Estimates, from a fitted model

For each compound: ML-estimated atomic volume [Å³/atom]; ML-estimated formation enthalpy [eV/at.]; ML-estimated shear modulus [GPa]; ML-estimated melting point [K]
H₁₀IrC₄SO₂: 10.01 -0.32 7.9 430
Zn₁₁B₈Fe₁₈: 10.97 -0.16 78 1300
SmH₂BrO₂: 13.36 -2.23 28.8 980
In7Se10: 28.3 -0.61 13.5 1100
CsLiPt2S4O16: 14.09 -1.44 20.7 850
Cs2Ni3SnS6: 24.6 -0.81 14.0 1200
K₂H₄IrO₆ (I4/mmm): 12.52 -1.17 13.2 620
Zn₁₂.₈₇CoSb₀.₁₃: 14.50 -0.09 40.9 860
Gd6Fe23: 15.17 -0.07 55 1600
Co₄YbSrSe₇: 20.1 -0.87 29.1 1300
MoLi₆Cl₈: 18.69 -1.85 15.9 790
BaP₄O₁₉Cl₄: 15.66 -1.30 14.5 590
Na₂ZnH₄Te₂O₁₀: 10.40 -1.38 33.2 890
Cu₂Bi₂O₅: 13.61 -1.08 33.8 1300
Rh₄CuSm₂Rb: 20.5 -0.39 27.8 1400
KFeAs2O7: 14.09 -1.67 31.1 1200
Sn0.9856Ge0.01Te: 31.6 -0.31 21.3 1000
TlNi₂O₇H₇: 8.58 -1.03 27.6 770
Cs₃As₅S₉: 29.6 -0.62 7.6 680
Eu₄Sr₃O₉: 15.89 -3.32 53 2200
Pt1.32Ge1.68Ni: 14.52 -0.42 54 1100
SiS: 21.6 -0.59 20.8 1200
Sc₂Rb₂B₂TeO₁₀: 12.89 -2.67 51 1600
CsCrO₇P₂: 14.13 -2.53 38.7 1500